Estimates for ideal, clean interfaces

Dy(0001) grown on ZrN(100); estimated r²SCAN+rVV10; ideal work of separation (W_sep) 2.3 J/m2
Ca3Ti2O7(110) grown on InGaN2(010) [wurtzite (10-10)]; estimated r²SCAN+rVV10; ideal work of separation (W_sep) 1.4 J/m2
F-43m YPtSb(110) on Fm-3m CeO2(110); estimated r²SCAN+rVV10; ideal work of separation (W_sep) 1.5 J/m2
Pt3Te4(0001) grown on CaGeN2(110); estimated r²SCAN+rVV10 (remark: this method failed a lab check: work of separation); ideal work of separation (W_sep) 0.6 J/m2
InF3(01-12) grown on Ge(110); estimated r²SCAN+rVV10; ideal work of separation (W_sep) 1.2 J/m2
Pbam Bi2Al4O9(001) on P-4m2 AlInP2(001) [zincblende (100)]; estimated r²SCAN+rVV10; ideal work of separation (W_sep) 1 J/m2
P63/mmc V2AlC(0001) on Imm2 Cu2SnTe3(010); estimated r²SCAN+rVV10; ideal work of separation (W_sep) 2.6 J/m2
Pm-3m TmAu(111) on R-3m Cs2O(0001); estimated r²SCAN+rVV10 (remark: this method failed a lab check: work of separation); ideal work of separation (W_sep) 0.6 J/m2
ZrTe5(010) grown on CdCl2(0001); estimated r²SCAN+rVV10 (remark: this method failed a lab check: work of separation); ideal work of separation (W_sep) 0.2 J/m2
Co2MnSi(110) grown on KDyS2(10-14); estimated r²SCAN+rVV10 (remark: this method failed a lab check: work of separation); ideal work of separation (W_sep) 1.2 J/m2
R-3m Bi3Se4(0001) on P63mc ZnS(10-10) [4H polytype]; estimated r²SCAN+rVV10 (remark: this method failed a lab check: work of separation); ideal work of separation (W_sep) 0.2 J/m2
DyH2(111) grown on GeS(100); estimated r²SCAN+rVV10 (remark: this method failed a lab check: work of separation); ideal work of separation (W_sep) 1 J/m2